- Ba₄Zr₆In₅Ni₆Sb₅Pt₄ in P-1, no. 2: ML-G0W0 with spin-orbit coupling estimated band gap 0.50 eV
- CsRbSnSb₂ in Pnma, no. 62: ML-HSE estimated band gap 0.94 eV
- Lu₃CNS in P3m1, no. 156: ML-HSE estimated band gap 0.39 eV
- Ba₂SrAl₂N₄ in C2/c, no. 15: ML-HSE estimated band gap 2.57 eV
- Rb₈Mg₇Al₇GeH₄₄ in Amm2, no. 38: an ML model of an optimally tuned hybrid estimated band gap 2.80 eV
- Cs2CuVO5 in P21/m: ML-HSE estimated band gap 2.45 eV
- RaTiO₃ in P-1, no. 2: ML-HSEsol estimated band gap 5.48 eV
- Gd₃Mg₃PaZnCdS₁₀ in R-3m, no. 166: ML-HSE estimated band gap 0.27 eV
- Ba2PuV2HO9 in Cm: ML-HSE estimated band gap 2.94 eV
- LuBe₄Ge₆BiO₁₉ in P-1, no. 2: ML-GW (G0W0 from r²SCAN) estimated band gap 5.99 eV
- Ti4In3MoO12 in Pc: an ML model of an optimally tuned hybrid with spin-orbit coupling estimated band gap 1.45 eV
- CuGa₂RhS₅ in Amm2, no. 38: ML-HSE estimated band gap 1.60 eV